Compound, Method, Remark, Static dielectric constant
a-Sn₉W₈Se₈₁Te₂, ML-r²SCAN, a learned potential made the glass, 10.7
amorphous 89.5SiO₂–5.5Al₂O₃–3.3Y₂O₃–1.7B₂O₃ (mol%), ML-r²SCAN, a learned potential made the glass, 4.59
amorphous 83ZnO–17HfO₂ (mol%), ML-r²SCAN, a learned potential made the glass, 14.3
amorphous B66Al34 oxynitride with 8% N, ML-r²SCAN, a learned potential made the glass, 5.08
amorphous Si67Ta17Sr16 oxide, ML-r²SCAN, a learned potential made the glass, 7.03
a-Si₈₇O₁₃ (mass density 2.435 g cm⁻³), ML-r²SCAN, a learned potential made the glass, 15.9
amorphous Nb76Ca18Ge6 oxide, ML-r²SCAN, a learned potential made the glass, 20.0
amorphous Ti32Sr24Si23Zr21 oxide, ML-r²SCAN, a learned potential made the glass, 14.9
amorphous 72.5SiO₂–23.8MgO–3.6La₂O₃ (mol%), ML-r²SCAN, a learned potential made the glass, 6.45
a-Si₀.₆₃Al₀.₂₉Sr₀.₀₈O₀.₄₃₉N₀.₈₉₁, ML-r²SCAN, a learned potential made the glass, 9.0
amorphous Ge47Te22P31, ML-r²SCAN, a learned potential made the glass, 26.7
a-Al₀.₅₂B₀.₄₈O₁.₀₇₂N₀.₂₈₅, ML-r²SCAN, a learned potential made the glass, 6.75
amorphous 39.9Bi₂O₃–36.4SiO₂–23.8TiO₂ (mol%), ML-r²SCAN, a learned potential made the glass, 20.7
amorphous Si79H21 at 2.146 g/cm³, ML-r²SCAN, a learned potential made the glass, 13.8
amorphous Ti73Y27 oxide, ML-r²SCAN, a learned potential made the glass, 27.4
amorphous Hf83Ga13Zr4 oxynitride with 48% N, ML-r²SCAN, a learned potential made the glass, 23.8